Estimates, from a fitted model

ML-estimated band-gap energy [eV]
LiAsPdS4 (#82) | 1.53
Cd3AgAsS6 | 2.08
Bi2Te0.02Se2.98 | 0.33
CsCd0.25Ca0.75Cl3 | 6.60
Ti0.9Zr0.1S2 | 0.79
DyFe0.2Cr0.8O3 | 2.31
LaVZn2O6 | 2.89
TbCd3P2.97Ge0.03 (#194) | 1.01
In0.9651Al0.0298Se0.995B0.01 | 1.31
RbYbHgSe3 | 1.70
YSc0.95Dy0.05Fe2O6 | 1.88
Li1.7Ag0.3S | 3.48
RbPBaO4 | 7.12
BaHfS0.18Se2.82 | 1.48
Na3BAs2 | 1.90
LiLa2PO6 | 6.13
La0.35Y0.65H3 | 2.30
Er4P6H3Ru3O18 | 2.99
Al0.2In0.8Sb (#216) | 0.55
Ba2MgHg2S5 | 2.21
YbInO3 | 3.62
YbTa2SmO8 | 4.43
RbNaZrSe3 | 1.80
Sn2GeTe4Se2 | 0.60
KZn2Pr3O7 | 3.94
Ca3Sb3In | 0.72
Ce0.9Sm0.1O1.9 | 3.18
Cu2ZnSn0.24Ge0.76S4 | 1.96
Hg0.5Cd0.5Br2 | 3.49
BaLa2Mn3O10 | 1.89
NaB3Se10As2 | 2.10
CsPbI2.8Br0.2 | 1.81